Machine-learning estimates, not calculations

* A-La2O3, complex of a La monovacancy and Mg replacing La (VLa–MgLa): estimated hybrid DFT (HSE06) E_bind for Mg_La^{-1} + V_La^{0} → (Mg_La–V_La)^{-1} (energy cost of separating the pair) 0.57 eV
* rutile GeO2 in P42/mnm, C on O's site next to Si on Ge's site: ML-estimated hybrid DFT (HSE06) E_bind for C_O^{-1} + Si_Ge^{0} → (C_O–Si_Ge)^{-1} (energy cost of separating the pair) -0.15 eV
* zinc-blende ZnS in F-43m, interstitial C next to interstitial H: estimated hybrid DFT (HSE06) E_bind for C_i^{+2} + H_i^{+1} → (C_i–H_i)^{+3} (energy cost of separating the pair) -0.59 eV
* 2H-WS2 in P63/mmc, P on S's site next to Sr on W's site: ML-hybrid DFT (HSE06) E_bind for Fermi level at the conduction band minimum (energy cost of separating the pair) -1.11 eV
* 4H-SiC, complex of In replacing C and As replacing C (InC–AsC): estimated hybrid DFT (HSE06) E_bind for As_C^{+1} + In_C^{-1} → (As_C–In_C)^{0} (energy cost of separating the pair) 0.24 eV
* wurtzite GaN in P6_3mc, complex of Hf replacing Ga and F replacing N (HfGa–FN): surrogate hybrid DFT (HSE06) E_bind for F_N^{+2} + Hf_Ga^{+1} → (F_N–Hf_Ga)^{+3} (energy cost of separating the pair) -1.07 eV
* 2H-MoS2, complex of an interstitial Co atom and Si replacing Mo (Co_i–Si_Mo): ML-hybrid DFT (HSE06) E_bind for neutral pair from neutral constituents (energy cost of separating the pair) 1.68 eV
* zinc blende ZnTe, complex of a Te monovacancy and Sb replacing Zn (VTe–SbZn): surrogate hybrid DFT (HSE06) E_bind for Fermi level at the conduction band minimum (energy cost of separating the pair) 1.1 eV
* zinc blende Si0.5Ge0.5 in F-43m, complex of P replacing Ge and B replacing Si (PGe–BSi), chemically ordered alloy: ML-hybrid DFT (HSE06) E_bind for B_Si^{-1} + P_Ge^{+1} → (B_Si–P_Ge)^{0} (energy cost of separating the pair) 0.3 eV
* quartz (SiO2) in P3_221, complex of Se replacing O and Sb replacing Si (SeO–SbSi): ML-estimated hybrid DFT (HSE06) E_bind for Fermi level in the middle of the gap (energy cost of separating the pair) 0.84 eV
* bixbyite In2O3 in Ia-3, complex of an interstitial H atom and Br replacing O (H_i–Br_O): ML-hybrid DFT (HSE06) E_bind for Fermi level in the middle of the gap (energy cost of separating the pair) -0.29 eV
* alpha-Al2O3 in R-3c, complex of an interstitial Cu atom and an Al monovacancy (Cu_i–V_Al): surrogate hybrid DFT (HSE06) E_bind for Fermi level at the valence band maximum (energy cost of separating the pair) 0.18 eV
* zircon-type HfSiO4, complex of a Si-on-Hf antisite and Mo replacing Hf (SiHf–MoHf): ML-hybrid DFT (HSE06) E_bind for Fermi level at the conduction band minimum (energy cost of separating the pair) -1.17 eV
* c-Si, complex of substitutional Zn and substitutional Al (ZnSi–AlSi): ML-hybrid DFT (HSE06) E_bind for neutral pair from neutral constituents (energy cost of separating the pair) 1.17 eV
* monoclinic ZrO2 in P2_1/c, complex of an O monovacancy and Cu replacing Zr (VO–CuZr): surrogate hybrid DFT (HSE06) E_bind for Cu_Zr^{-1} + V_O^{+2} → (Cu_Zr–V_O)^{+1} (energy cost of separating the pair) 1.6 eV
* β-Si3N4, complex of an interstitial C atom and Y replacing Si (C_i–Y_Si): surrogate hybrid DFT (HSE06) E_bind for Y_Si^{-1} + C_i^{+2} → (Y_Si–C_i)^{+1} (energy cost of separating the pair) 2.08 eV
* β-Ga2O3 in C2/m, complex of Sr replacing Ga and Se replacing O (SrGa–SeO): ML-predicted hybrid DFT (HSE06) E_bind for neutral pair from neutral constituents (energy cost of separating the pair) 0.88 eV
* cubic MgO in Fm-3m, complex of C replacing O and B replacing Mg (CO–BMg): surrogate hybrid DFT (HSE06) E_bind for B_Mg^{+1} + C_O^{+6} → (B_Mg–C_O)^{+7} (energy cost of separating the pair) 1.02 eV
* zinc blende InP, complex of Si replacing In and Li replacing In (SiIn–LiIn): surrogate hybrid DFT (HSE06) E_bind for Fermi level at the valence band maximum (energy cost of separating the pair) 0.32 eV
* monoclinic HfO2, complex of an interstitial Co atom and C replacing O (Co_i–C_O): ML-predicted hybrid DFT (HSE06) E_bind for C_O^{+3} + Co_i^{+2} → (C_O–Co_i)^{+5} (energy cost of separating the pair) -0.41 eV
* C-type Y2O3, complex of Nb replacing Y and Al replacing Y (NbY–AlY): ML-hybrid DFT (HSE06) E_bind for Al_Y^{0} + Nb_Y^{+2} → (Al_Y–Nb_Y)^{+2} (energy cost of separating the pair) 0.5 eV
* tetragonal ZrSiO4 in I4_1/amd, complex of Y replacing Zr and S replacing O (YZr–SO): ML-estimated hybrid DFT (HSE06) E_bind for S_O^{+2} + Y_Zr^{-1} → (S_O–Y_Zr)^{+1} (energy cost of separating the pair) 0.88 eV
* wurtzite AlN in P6_3mc, complex of Ni replacing Al and As replacing N (NiAl–AsN): estimated hybrid DFT (HSE06) E_bind for neutral pair from neutral constituents (energy cost of separating the pair) 1.5 eV
* bixbyite Sc2O3, complex of an interstitial Be atom and an O monovacancy (Be_i–V_O): estimated hybrid DFT (HSE06) E_bind for V_O^{+2} + Be_i^{+2} → (V_O–Be_i)^{+4} (energy cost of separating the pair) -0.93 eV
* zinc-blende GaSb in F-43m, Mg on Ga's site next to interstitial Mn: ML-estimated hybrid DFT (HSE06) E_bind for Mg_Ga^{-1} + Mn_i^{+1} → (Mg_Ga–Mn_i)^{0} (energy cost of separating the pair) 0.48 eV
* monoclinic InGaZnO4 in P2/m, complex of a native O interstitial and Zr replacing Zn (O_i–Zr_Zn), chemically ordered alloy: surrogate hybrid DFT (HSE06) E_bind for neutral pair from neutral constituents (energy cost of separating the pair) 2.74 eV
* Si2N2O in Cmc21, C on N's site next to Ti on Si's site: ML-hybrid DFT (HSE06) E_bind for neutral pair from neutral constituents (energy cost of separating the pair) -0.26 eV
* ceria (CeO2), Ge on Ce's site next to Si on O's site: ML-estimated hybrid DFT (HSE06) E_bind for Ge_Ce^{0} + Si_O^{-1} → (Ge_Ce–Si_O)^{-1} (energy cost of separating the pair) 2.01 eV
* cubic BN in F-43m, complex of Be replacing B and Ba replacing B (BeB–BaB): surrogate hybrid DFT (HSE06) E_bind for Ba_B^{0} + Be_B^{-1} → (Ba_B–Be_B)^{-1} (energy cost of separating the pair) 0.35 eV
* cubic C in Fd-3m, Bi–vacancy pair (VC–BiC): ML-predicted hybrid DFT (HSE06) E_bind for Bi_C^{+1} + V_C^{0} → (Bi_C–V_C)^{+1} (energy cost of separating the pair) 8.95 eV
* rhombohedral perovskite LaAlO3, complex of an interstitial F atom and Sc replacing Al (F_i–Sc_Al): surrogate hybrid DFT (HSE06) E_bind for Sc_Al^{0} + F_i^{-1} → (Sc_Al–F_i)^{-1} (energy cost of separating the pair) 0.46 eV
* monoclinic ordered Hf0.5Zr0.5O2 in Pc, complex of Zn replacing Zr and Ta replacing Zr (ZnZr–TaZr), chemically ordered alloy: ML-estimated hybrid DFT (HSE06) E_bind for Ta_Zr^{-1} + Zn_Zr^{-2} → (Ta_Zr–Zn_Zr)^{-3} (energy cost of separating the pair) -0.06 eV